A fitted model's guesses (not first-principles results)

At the ML-hybrid DFT (HSE06) level, the (10-10) surface of BaFePuO6 (P-31c) (from the bulk band edges) shows an ionization energy of 6.61 eV. According to ML-DFT (r2SCAN), dilute-limit Nb incorporation in Zn (I4/mmm) has a solution energy relative to the elemental solute of 0.25 eV. According to ML-DFT (r2SCAN), Ti4CaN6 (Cmcm) has a hole effective mass of 1.01 m₀. According to ML-DFT (r2SCAN), ZnIrSbO6 (P42nm) has a hole effective mass of 4.1 m₀.